LuYO2S (P3m1) (at 300 K) was studied in ML-DFT (r2SCAN), where its isotopically pure lattice thermal conductivity equals 13.7 W/(m K).
Within ML-DFT (r2SCAN), a K3S3Sc(10-11) slab (R3m) is found to have a surface energy of 0.30 J/m².
A Ge_As center in As4Li6Te12Zn3 (R3) was studied in ML-hybrid DFT (HSE06) (remark: further charges may be stable), where its transition level above valence band (0/-1) equals 0.45 eV.
P-4m2 Si3Ge(110) [diamond structure (100)] on Ima2 Ca2Ga2O5(110) was studied in ML-r2SCAN+rVV10 with HSE06 band edges, where its valence offset (film less substrate) equals 2.55 eV.
Nb3Al4V6W3 (P-31m) was studied in ML-DFT-PBEsol, where its resistivity at 300 K equals 95 μΩ cm.
A Sc_Sr center in Ag2S4SiSr (I222) was studied in ML-hybrid DFT (HSE06) (remark: further charges may be stable), where its transition level above valence band (0/-1) equals 1.44 eV.
Within ML-RPBE, a Sc4Se5(001) slab (P-1) is found to have an adsorption energy of C by RPBE of 3.87 eV.
Co2Ni3Te8 (C2/m) was studied in ML-DFT (r2SCAN), where its plasma frequency equals 2.98 eV.
Within ML-DFT (r2SCAN), CuPd2Pt4Si3 (P-4m2) is found to have a predicted band gap of 0.00 eV.
Within ML-DFT (r2SCAN), Hf5Ge3 on InP(001) is found to have an interface energy of -0.09 J/m².
amorphous Ta0.47Si0.35Ti0.18O2.04N0.13 was studied in ML-r2SCAN+rVV10 (remark: a learned potential made the glass), where its formation energy equals -2.93 eV/atom.
Within ML-hybrid DFT (HSE06), the (011) facet of yttrium pyrogermanate (Y2Ge2O7) (P21/c) (from the bulk band edges) is found to have an ionization potential of 7.56 eV.
Ca2La2Sb2N (I4/mmm) was studied in ML-r2SCAN+rVV10, where its predicted band gap equals 0.00 eV.
Within ML-r2SCAN+rVV10, C10H12N8O4 (C2/c) is found to have a hole mass of 6.1 m_e.
ML molybdenum disulfide supported on rhodium ditelluride was studied in ML-r2SCAN+rVV10 with HSE06 band edges (remark: this method failed a lab check), where its electron barrier equals 0.81 eV.
HfS3Zn (Pm-3m) was studied in ML-r2SCAN+rVV10, where its mean electron mass equals 0.29 electron masses.